{"formula": "RbK2PuO5", "sg": "Immm", "xc": "ML-r²SCAN+U", "effective mass of electrons [mₑ]": 6}
{"formula": "Rb2HPO4", "sg": "C2/c", "xc": "ML-r2SCAN", "effective mass of electrons [mₑ]": 0.5}
{"formula": "CuMn2AlO6", "sg": "P1", "xc": "ML-r²SCAN+U", "effective mass of electrons [mₑ]": 1.9}
{"formula": "RbNaPdF6", "sg": "P312", "xc": "ML-r2SCAN", "effective mass of electrons [mₑ]": 19}